# Surrogate-model predictions for known or invented materials

| crystal | space group | functional | conduction spin splitting [meV] |
|---|---|---|---|
| HfNi(AsO4)2 | C2/m | ML-r2SCAN + SOC | 0.0 |